Machine-learning estimates, not calculations

ML-estimated r2SCAN+rVV10 gives the tetragonal BaO2 (110)/tetragonal AgGaSe2 (110) interface a W_sep of 0.39 J/m^2.

ML-estimated r2SCAN+rVV10 gives the hexagonal NdGa2 (0001)/B2 TmTl (100) interface a W_sep of 2.62 J/m^2.

ML-estimated r2SCAN+rVV10 gives the hexagonal LaCu2 (10-10)/cubic BaF2 (110) interface (remark: this method failed a lab check: work of separation) a W_sep of 0.94 J/m^2.

ML-estimated r2SCAN+rVV10 gives the anti-CdI2-structured Nb2C (01−11)/Ce (111) interface (remark: this method has passed no lab check, and failed one on pairs that react) a W_sep of 2.96 J/m^2.

ML-estimated r2SCAN+rVV10 gives Cu(001) on NaCl(110) (rock salt structure) (remark: this method failed a lab check: a work of adhesion's change between two substrates) a W_sep of 0.59 J/m^2.

ML-estimated r2SCAN+rVV10 predicts that the marcasite-type OsSb2 (101)/orthorhombic Ag2GeS3 (100) interface has a W_sep of 0.92 J/m^2.

ML-estimated r2SCAN+rVV10 gives the tetragonal Hf3Si2 (100)/anti-Ruddlesden-Popper Na4OI2 (001) interface (remark: this method failed a lab check: work of separation) a W_sep of 0.51 J/m^2.

ML-estimated r2SCAN+rVV10 predicts that the hexagonal Ta2GaC (0001)/orthorhombic LiC (011) interface (remark: this method failed a lab check: work of separation) has a W_sep of 2.55 J/m^2.

ML-estimated r2SCAN+rVV10 gives the pyrite CuS2 (100)/tetragonal Y2BiO2 (001) interface a W_sep of 2.99 J/m^2.

ML-estimated r2SCAN+rVV10 gives the orthorhombic Nb2C (011)/chalcopyrite MgGeP2 (001) interface (remark: this method failed a lab check: work of separation) a W_sep of 2.61 J/m^2.

ML-estimated r2SCAN+rVV10 gives I4/mcm Ta2Ni(101) on P4/mmm TiAl(101) a W_sep of 4.2 J/m^2.

ML-estimated r2SCAN+rVV10 predicts that Fd-3m LuRh2(110) on P6/mmm SrPd5(10-10) has a W_sep of 3.77 J/m^2.

ML-estimated r2SCAN+rVV10 predicts that the orthorhombic Ag2SiO3 (001)/tetragonal BAsO4 (100) interface has a W_sep of 1.57 J/m^2.

ML-estimated r2SCAN+rVV10 predicts that the hexagonal Ta4AlC3 (0001)/tetragonal AgAlS2 (103) interface (remark: this method failed a lab check: work of separation) has a W_sep of 2.46 J/m^2.

ML-estimated r2SCAN+rVV10 gives Fm-3m DyH2(111) on Pm-3m PdCu3(100) a W_sep of 2.47 J/m^2.

ML-estimated r2SCAN+rVV10 predicts that the face-centered cubic Au (111)/cubic ScPt3 (111) interface has a W_sep of 3.04 J/m^2.